# ML estimates for real and hypothetical materials (not simulated directly)

When O on Sb's site in ScSb3O6 (R-3m) (in the growth that favours it most) is calculated with ML-r2SCAN+rVV10 with HSE06 band edges (remark: further charges may be stable), the formation energy with Fermi level in mid gap is 3.12 eV.